Surrogate-model predictions

With surrogate HSE06, we obtain for Mg_{Ga}-Niᵢ in GaN (gallium mononitride) a pairing energy (> 0 is attractive) for neutral pair from neutral constituents of 2.64 eV.